| formula | functional | remark | result |
|---|---|---|---|
| Sr0.6Ti0.21Si0.19O1.4 glass | ML-r²SCAN | a learned potential made the glass | estimated Eg including tail states 3.59 eV |
| Ge9Se91 glass | ML-r2SCAN+D3 | a learned potential made the glass | estimated electronic gap not counting tail states 1.69 eV |
| Ge13Sb20Si6Te61 glass | ML-r2SCAN+D3 | a learned potential made the glass | estimated electronic gap not counting tail states 1.03 eV |
| Ge0.86Mg0.14OxNy glass (N/(N+O) = 0.34) | ML-HSE | a learned potential made the glass | estimated Eg including tail states 3.46 eV |
| Ga16Sb50Se19Si15 glass | ML-r2SCAN+D3 | a learned potential made the glass | estimated electronic gap not counting tail states 1.19 eV |
| Si0.89La0.11OxNy glass (N/(N+O) = 0.27) | ML-r²SCAN | a learned potential made the glass | estimated Eg including tail states 3.43 eV |
| Ge19Se35Te46 glass | ML-HSE | a learned potential made the glass | estimated electronic gap not counting tail states 1.60 eV |
| Si0.48La0.43Al0.09O1.74 glass | ML-r²SCAN | a learned potential made the glass | estimated Eg including tail states 4.54 eV |
| Ti0.44Ta0.31Sr0.25O1.905 glass | ML-r²SCAN | a learned potential made the glass | estimated Eg including tail states 3.30 eV |
| Si0.67Y0.18Ti0.15OxNy glass (N/(N+O) = 0.23) | ML-r²SCAN | a learned potential made the glass | estimated Eg including tail states 2.38 eV |
| Si0.62Y0.3Ta0.08OxNy glass (N/(N+O) = 0.25) | ML-HSE | a learned potential made the glass | estimated Eg including tail states 4.26 eV |
| amorphous As31Ga9Si7Te53 | ML-HSE | a learned potential made the glass | estimated electronic gap not counting tail states 1.46 eV |
| As16Ge41S43 glass | ML-r2SCAN+D3 | a learned potential made the glass | estimated electronic gap not counting tail states 1.56 eV |
| Si0.89Mg0.07Y0.04OxNy glass (N/(N+O) = 0.33) | ML-HSE | a learned potential made the glass | estimated Eg including tail states 4.56 eV |
| La0.56Y0.24Zn0.2OxNy glass (N/(N+O) = 0.23) | ML-r²SCAN | a learned potential made the glass | estimated Eg including tail states 2.51 eV |
| Sc0.58Si0.26Sr0.16OxNy glass (N/(N+O) = 0.37) | ML-r²SCAN | a learned potential made the glass | estimated Eg including tail states 2.95 eV |
| Ge16S46Sb33Te5 glass | ML-HSE | a learned potential made the glass | estimated electronic gap not counting tail states 1.91 eV |
| amorphous Sb40Ge13Te42Se5 | ML-r2SCAN+D3 | a learned potential made the glass | estimated electronic gap not counting tail states 0.97 eV |
| amorphous La54Si37Al9 oxide | ML-HSE | a learned potential made the glass | estimated Eg including tail states 5.58 eV |
| amorphous Sb88Y12 oxynitride with 9% N | ML-HSE | a learned potential made the glass | estimated Eg including tail states 3.09 eV |
| As45Sb14Se28Si13 glass | ML-HSE | a learned potential made the glass | estimated electronic gap not counting tail states 1.81 eV |
| S7Si6Te87 glass | ML-r2SCAN+D3 | a learned potential made the glass | estimated electronic gap not counting tail states 0.93 eV |
| amorphous Si58Y34Ta8 oxide | ML-HSE | a learned potential made the glass | estimated Eg including tail states 5.51 eV |
| Si0.51Al0.49OxNy glass (N/(N+O) = 0.2) | ML-r²SCAN | a learned potential made the glass | estimated Eg including tail states 3.69 eV |
| amorphous As85Al15 oxynitride with 28% N | ML-r²SCAN | a learned potential made the glass | estimated Eg including tail states 2.59 eV |
| amorphous Si69Y16Sc15 oxynitride with 30% N | ML-r²SCAN | a learned potential made the glass | estimated Eg including tail states 3.43 eV |
| Ge0.93Sr0.07O1.93 glass | ML-HSE | a learned potential made the glass | estimated Eg including tail states 4.58 eV |
| As37Se24Sn8Te31 glass | ML-HSE | a learned potential made the glass | estimated electronic gap not counting tail states 1.53 eV |
| Ti0.49Y0.38Si0.13O1.81 glass | ML-HSE | a learned potential made the glass | estimated Eg including tail states 4.37 eV |
| amorphous Si52Sc36Ta12 oxynitride with 23% N | ML-HSE | a learned potential made the glass | estimated Eg including tail states 4.17 eV |
| As3Ge15S36Se22Si24 glass | ML-HSE | a learned potential made the glass | estimated electronic gap not counting tail states 2.70 eV |
| Si0.86Ta0.09Sc0.05OxNy glass (N/(N+O) = 0.25) | ML-HSE | a learned potential made the glass | estimated Eg including tail states 3.85 eV |